Q: What does ML-HSE06 + SOC give for Zn0.0625Mg0.9375S0.6875Se0.3125/GaP0.875Sb0.125 on GaAs(110) (remark: this method failed a lab check)?
A: The VBO (Zn₀.₀₆₂₅Mg₀.₉₃₇₅S₀.₆₈₇₅Se₀.₃₁₂₅ relative to GaP₀.₈₇₅Sb₀.₁₂₅) is -2.08 eV.

Q: What does ML-HSE06 + SOC give for the MgₓZn₁₋ₓO (x = 0.375)–In₀.₀₆₂₅Al₀.₆₂₅Ga₀.₃₁₂₅N heterointerface, strained to GaN (0001) (remark: this method failed a lab check)?
A: The VBO (Mg₀.₃₇₅Zn₀.₆₂₅O relative to In₀.₀₆₂₅Al₀.₆₂₅Ga₀.₃₁₂₅N) is 0.09 eV.